# Surrogate-model predictions for known or invented materials (not first-principles results)

| Compound | Symmetry | Functional | Result |
|---|---|---|---|
| trigonal BeZrN2 | P3m1, #156 | ML-r²SCAN | bulk modulus 204 GPa |
| orthorhombic TiAl3AgC3Se | Ibam, #72 | ML-r²SCAN | enthalpy of formation -0.38 eV atom⁻¹ |
| MnRh2Zn | Fm-3m | ML-r²SCAN | shear modulus G 86 GPa |
| monoclinic Sc8S3 | C2/m, #12 | ML-r²SCAN | estimated VBM–CBM gap 0.00 eV |